At the ML-r²SCAN+rVV10 and r²SCAN level, SnOF2 (Pnma) shows a highest infrared-active longitudinal optical mode frequency of 823 1/cm.

According to ML-r²SCAN shifted to the HSE06 gap, V2PaLiO8 (P-3m1) has a RI at 589 nm (along c) of 2.05.